Surrogate-model predictions for real and hypothetical materials (not first-principles results)

Calculations on the silver indium sulfide (101) (I-42d)/silicon(110) (Fd-3m) interface with ML-r2SCAN+rVV10 (remark: this method failed a lab check) yield a work of separation of 1.6 J/m².

With ML-r2SCAN+rVV10, we obtain for the niobium phosphide (001) (I4_1md)/GeAsSe(001) (Pnna) interface (remark: this method failed a lab check) a work of separation of 2.5 J/m².

Calculations on the zinc tin phosphide (110) (I-42d)/Cu15Si4(110) (I-43d) interface with ML-r2SCAN+rVV10 (remark: this method failed a lab check) yield a work of separation of 1.9 J/m².

With ML-r2SCAN+rVV10, we obtain for R3m Sb2TeSe2(0001) on P63/mmc Ti(10-10) (remark: this method failed a lab check) a work of separation of 2.8 J/m².

With ML-r2SCAN+rVV10, we obtain for the palladium monogermanide (101) (Pnma)/copper indium sulfide (101) (I-42d) interface (remark: this method failed a lab check) a work of separation of 1.2 J/m².

With ML-r2SCAN+rVV10, we obtain for the ruthenium aluminide (110) (Pm-3m)/Rb2PtS2(011) (Immm) interface (remark: this method failed a lab check) a work of separation of 0.9 J/m².

With ML-r2SCAN+rVV10, we obtain for the bismuth oxyselenide (103) (I4/mmm)/4H silicon carbide (0001)A interface (remark: this method failed a lab check) a work of separation of 2.9 J/m².

Calculations on the tungsten(111) (Im-3m)/copper germanium sulfide (010) (Cc) interface with ML-r2SCAN+rVV10 (remark: this method failed a lab check) yield a work of separation of 3.3 J/m².

With ML-r2SCAN+rVV10, we obtain for Pnma PtSi(100) on P-3m1 Nd2O2Se(0001) (remark: this method failed a lab check) a work of separation of 1.7 J/m².

With ML-r2SCAN+rVV10, we obtain for the RbLaS2(10-14) (R-3m)/Sn2SO7(110) (Pmn2_1) interface (remark: this method failed a lab check) a work of separation of 0.9 J/m².

Calculations on the aluminum(100) (Fm-3m)/yttrium orthosilicate (20-1) (C2/c) interface with ML-r2SCAN+rVV10 (remark: this method failed a lab check) yield a work of separation of 1.0 J/m².

With ML-r2SCAN+rVV10, we obtain for the chromium aluminum carbide (0001) (P6_3/mmc)/lanthanum copper oxysulfide (101) (P4/nmm) interface, fit 2 (remark: this method failed a lab check) a work of separation of 2.3 J/m².

With ML-r2SCAN+rVV10, we obtain for the dicobalt boride (101) (I4/mcm)/gallium antimonide (111)A (F-43m) interface (remark: this method failed a lab check) a work of separation of 2.5 J/m².

Calculations on the aluminum(110) (Fm-3m)/silica(01-11) (P3_221) interface with ML-r2SCAN+rVV10 (remark: this method failed a lab check) yield a work of separation of 1.3 J/m².

With ML-r2SCAN+rVV10, we obtain for the cadmium silicon arsenide (101) (I-42d)/SrN2O6(100) (Pa-3) interface (remark: this method failed a lab check) a work of separation of 0.2 J/m².

With ML-r2SCAN+rVV10, we obtain for P63/mmc MnAs(10-10) on F-43m InAs(110) (remark: this method failed a lab check) a work of separation of 1.0 J/m².